Estimated by a model fitted to DFT

When the hexagonal Zr(10-11)/orthorhombic MgB4(101) interface is calculated with estimated r2SCAN+rVV10 (remark: this method failed a lab check: work of separation), the work per unit area to separate the interface into two free surfaces is 3.11 J/m^2.

We ran estimated r2SCAN+rVV10 on the tetragonal CrO2(110)/tetragonal NbAs(001) interface and found that its work per unit area to separate the interface into two free surfaces is 3.67 J/m^2.

When the rhombohedral Bi2Te2Se(0001)/rhombohedral Bi4Te3(10-14) interface is calculated with estimated r2SCAN+rVV10, the work per unit area to separate the interface into two free surfaces is 0.3 J/m^2.

We ran estimated r2SCAN+rVV10 on TiN(001) on top of Y-terminated YB2(11−21) (remark: this method has passed no lab check, and failed one on pairs that react) and found that its reversible work per unit area to separate the interface into two free surfaces is 1.24 J/m^2.

We ran estimated r2SCAN+rVV10 on the tetragonal Sn(110)/orthorhombic YGe(111) interface and found that its work per unit area to separate the interface into two free surfaces is 1.36 J/m^2.

When the cubic PtSn2(110)/tetragonal AlInP2(112) [zincblende (110)] interface is calculated with estimated r2SCAN+rVV10 (remark: this method failed a lab check: work of separation), the work per unit area to separate the interface into two free surfaces is 0.93 J/m^2.

When the monoclinic MoO2(010)/tetragonal Ta2Ni(211) interface is calculated with estimated r2SCAN+rVV10, the work per unit area to separate the interface into two free surfaces is 3.56 J/m^2.

When the trigonal Ti2O(01-11)/cubic Ti2C(111) interface is calculated with estimated r2SCAN+rVV10, the work per unit area to separate the interface into two free surfaces is 4.32 J/m^2.

We ran estimated r2SCAN+rVV10 on the cubic ZnS(100)/NaCl-type KI(100) interface and found that its work per unit area to separate the interface into two free surfaces is 0.33 J/m^2.

When the orthorhombic BaMgF4(010)/orthorhombic CaSnO3(100) interface is calculated with estimated r2SCAN+rVV10, the work per unit area to separate the interface into two free surfaces is 1.01 J/m^2.

When the NaCl-type InTe(111)/rhombohedral Sb(0001) interface is calculated with estimated r2SCAN+rVV10, the work per unit area to separate the interface into two free surfaces is 0.74 J/m^2.

We ran estimated r2SCAN+rVV10 on the orthorhombic Nb2C(201)/tetragonal SrNb4O6(001) interface and found that its work per unit area to separate the interface into two free surfaces is 2.5 J/m^2.

We ran estimated r2SCAN+rVV10 on the cubic CoO(100)/monoclinic BaBiO3(111) interface and found that its work per unit area to separate the interface into two free surfaces is 1.19 J/m^2.

When the AlB2-type ThNi2(0001)/hexagonal InN(0001)A interface is calculated with estimated r2SCAN+rVV10 (remark: this method failed a lab check: work of separation), the work per unit area to separate the interface into two free surfaces is 3.34 J/m^2.

When the cubic ScPt(110)/cubic MgTe2(110) interface is calculated with estimated r2SCAN+rVV10 (remark: this method failed a lab check: work of separation), the work per unit area to separate the interface into two free surfaces is 1.67 J/m^2.

When Pm-3m CoGa(111) on Pmmn Cu3Al(021) is calculated with estimated r2SCAN+rVV10, the work per unit area to separate the interface into two free surfaces is 3.35 J/m^2.

We ran estimated r2SCAN+rVV10 on the cubic NaCl(100)/orthorhombic Bi2S3(100) interface and found that its work per unit area to separate the interface into two free surfaces is 0.23 J/m^2.

When the hexagonal MoP(10-11)/chalcopyrite CuAlTe2(110) interface is calculated with estimated r2SCAN+rVV10 (remark: this method failed a lab check: work of separation), the work per unit area to separate the interface into two free surfaces is 1.75 J/m^2.

When the γ-Ni(110)/orthorhombic HfSi(210) interface is calculated with estimated r2SCAN+rVV10, the work per unit area to separate the interface into two free surfaces is 4.07 J/m^2.

When P42/mnm RuO2(110) on Fm-3m DyH2(110) is calculated with estimated r2SCAN+rVV10, the work per unit area to separate the interface into two free surfaces is 3.4 J/m^2.

When the cubic LaPb3(100)/monoclinic MoO2(010) interface is calculated with estimated r2SCAN+rVV10, the work per unit area to separate the interface into two free surfaces is 1.7 J/m^2.

When the tetragonal CuGaSe2(110)/cubic AlAs(100) interface is calculated with estimated r2SCAN+rVV10, the work per unit area to separate the interface into two free surfaces is 0.9 J/m^2.

When the orthorhombic YGe3(001)/cubic Co2MnSi(111) interface is calculated with estimated r2SCAN+rVV10, the work per unit area to separate the interface into two free surfaces is 3.74 J/m^2.

We ran estimated r2SCAN+rVV10 on Fd-3m YPt2(100) on P63/mmc Ta4AlC3(0001) and found that its work per unit area to separate the interface into two free surfaces is 4.12 J/m^2.

We ran estimated r2SCAN+rVV10 on I41/amd TbVO4(110) on Fm-3m AgCl(110) and found that its work per unit area to separate the interface into two free surfaces is 0.56 J/m^2.

We ran estimated r2SCAN+rVV10 on the hexagonal Pt2B(10-10)/face-centered cubic Au(100) interface and found that its work per unit area to separate the interface into two free surfaces is 2.59 J/m^2.

We ran estimated r2SCAN+rVV10 on the cubic LaPt2(111)/hexagonal Ta3AlC2(0001) interface and found that its work per unit area to separate the interface into two free surfaces is 3.58 J/m^2.

We ran estimated r2SCAN+rVV10 on the body-centered cubic W(110)/orthorhombic GdAlO3(110) interface (remark: this method failed a lab check: work of separation) and found that its work per unit area to separate the interface into two free surfaces is 1.86 J/m^2.

When P-6m2 TaN(11-20) on Pmmn RuB2(100) is calculated with estimated r2SCAN+rVV10, the work per unit area to separate the interface into two free surfaces is 3.46 J/m^2.

We ran estimated r2SCAN+rVV10 on I41md NbP(103) on Cmc21 K2Se3(110) (remark: this method failed a lab check: work of separation) and found that its work per unit area to separate the interface into two free surfaces is 0.89 J/m^2.

When Ca(001) on top of BaO-terminated BaZrO3(001) is calculated with estimated r2SCAN+rVV10 (remark: this method failed a lab check: a work of adhesion's change between two substrates), the reversible work per unit area to separate the interface into two free surfaces is 0.6 J/m^2.

When the monoclinic Ba2ZnO3(001)/cubic GeTe(100) interface is calculated with estimated r2SCAN+rVV10, the work per unit area to separate the interface into two free surfaces is 1.03 J/m^2.